Predictions of a model fitted to DFT for materials that may not exist:

Task: estimate the ML-r2SCAN+rVV10 result for amorphous Al91La9 oxide (remark: a learned potential made the glass).
Answer: elastic modulus 141 GPa

Q: What does ML-r2SCAN+rVV10 give for amorphous B66Al20Si14 oxynitride with 17% N (remark: a learned potential made the glass)?
A: The elastic modulus is 60 GPa.

Task: estimate the ML-r²SCAN result for non-crystalline Co57Sc16Si27 (remark: a learned potential made the glass; the modulus is about 15% above a fully relaxed glass's).
Answer: elastic modulus 152 GPa

Task: estimate the ML-r2SCAN+rVV10 result for glassy Al0.61Hf0.37Si0.02O1.695 (remark: a learned potential made the glass).
Answer: elastic modulus 154 GPa

Task: estimate the ML-r2SCAN+rVV10 result for glassy Si0.55La0.36Ta0.09O1.865 (remark: a learned potential made the glass).
Answer: elastic modulus 73 GPa

Q: What does ML-r²SCAN give for amorphous Fe69Co20B11 (remark: a learned potential made the glass; the modulus is about 15% above a fully relaxed glass's)?
A: The elastic modulus is 159 GPa.

Task: estimate the ML-r2SCAN+rVV10 result for glassy Hf0.84Zr0.1Ba0.06O1.94 (remark: a learned potential made the glass).
Answer: elastic modulus 137 GPa

Task: estimate the ML-r2SCAN+rVV10 result for glassy Hf0.53Al0.28Si0.19O1.86 (remark: a learned potential made the glass).
Answer: elastic modulus 132 GPa

Q: What does ML-r2SCAN+rVV10 give for glassy Sc0.87W0.13O1.695 (remark: a learned potential made the glass)?
A: The elastic modulus is 122 GPa.

Task: estimate the ML-r2SCAN+rVV10 result for glassy ZrLaOxNy (Zr:La = 86:14, O:N = 95:5) (remark: a learned potential made the glass).
Answer: elastic modulus 129 GPa

Task: estimate the ML-r2SCAN+rVV10 result for amorphous Al54Y46 oxynitride with 48% N (remark: a learned potential made the glass).
Answer: elastic modulus 136 GPa

Task: estimate the ML-r2SCAN+rVV10 result for glassy Ga29Ge28S19Sb24 (remark: a learned potential made the glass).
Answer: elastic modulus 60 GPa

Task: estimate the ML-r2SCAN+rVV10 result for glassy SiSrOxNy (Si:Sr = 67:33, O:N = 45:55) (remark: a learned potential made the glass).
Answer: elastic modulus 105 GPa

Task: estimate the ML-r2SCAN+rVV10 result for glassy H15N10Sr75 (2.346 g/cc) (remark: a learned potential made the glass).
Answer: elastic modulus 30.3 GPa

Task: estimate the ML-r²SCAN result for amorphous Co87Sc7Nb6 (remark: a learned potential made the glass; the modulus is about 15% above a fully relaxed glass's).
Answer: elastic modulus 145 GPa

Q: What does ML-r2SCAN+rVV10 give for glassy Hf0.9P0.1O2.05 (remark: a learned potential made the glass)?
A: The elastic modulus is 136 GPa.